Rough figures, taken from calculations and perturbed at random.

In the approximate r2SCAN+rVV10 with HSE06 band edges description of monolayer ZrS3 on W(110) (remark: the sheet didn't stay whole; this method failed a lab check: a barrier's change between two contacts, against spectra), the electron barrier is about -0.18 eV.
In this work, the electron barrier for orthorhombic Ru₂Si(001) on top of InSe(0001) (P6₃/mmc) (remark: this method failed a lab check: a barrier's change between two metals on one substrate) at the approximate r2SCAN+rVV10 with HSE06 band edges level is about 0.5 eV.
In approximate r2SCAN+rVV10 with HSE06 band edges, the electron barrier associated with Ru(0001) on In2O3(110) (bixbyite structure) is -0.65 eV.
Approximate r2SCAN with HSE06 band edges puts the electron barrier for the ScZn–ZnO(0001) interface (remark: this method failed its lab check) at -0.12 eV.
Next is the MoIr–O-terminated diamond(001) interface (remark: this method failed its lab check), where approximate r2SCAN with HSE06 band edges puts the electron barrier at 2.52 eV.
For reference, the approximate r2SCAN+rVV10 with HSE06 band edges electron barrier for I4/mcm TiSb2(101) on Ia-3 In2O3(110) (remark: this method failed a lab check: a barrier's change between two metals on one substrate) is -0.5 eV.
The table lists the approximate r2SCAN+rVV10 with HSE06 band edges electron barrier for Al(111) on KCl(110) (rock salt structure) as 2.16 eV.
Question: For hexagonal TaB₂(101̄2) on top of rhombohedral InGaZnO₄(112̄0) (remark: this method failed a lab check: a barrier's change between two metals on one substrate), what is the electron barrier in approximate r2SCAN+rVV10 with HSE06 band edges? Answer: 0.17 eV.
The approximate r2SCAN with HSE06 band edges functional places the electron barrier for Fe on AlGaN2(10-10) (remark: this method failed its lab check) at about 2.1 eV.
We report the approximate r2SCAN with HSE06 band edges electron barrier for the ScSb–α-Ga₂O₃(0001) interface (remark: this method failed its lab check) as -0.05 eV.
For a system consisting of the NbCr₂–Ge(110) interface (remark: this method failed its lab check), the approximate r2SCAN with HSE06 band edges electron barrier is about 0.79 eV.
In this work, the electron barrier for the Hf₂Au–F-terminated diamond(001) interface (remark: this method failed its lab check) at the approximate r2SCAN with HSE06 band edges level is 1.37 eV.
According to approximate r2SCAN+rVV10 with HSE06 band edges, the electron barrier for tetragonal TiAl₃(001) on top of tetragonal AlInP₂(100) [zincblende (110)] (remark: this method failed a lab check: a barrier's change between two metals on one substrate) equals about 1.3 eV.
Based on approximate r2SCAN with HSE06 band edges, the electron barrier for the Pt₃Sn–ZnTe(001) interface (remark: this method failed its lab check) is estimated at about 1.25 eV.
For the electron barrier of α-Al(110) on top of trigonal La₂O₃(011̄1) (remark: this method failed a lab check: a barrier's change between two metals on one substrate), approximate r2SCAN+rVV10 with HSE06 band edges yields about 1.25 eV.
As for the Hf₂Ga₃–GaAs(110) interface (remark: this method failed its lab check), the electron barrier with approximate r2SCAN with HSE06 band edges comes out at 0.27 eV.
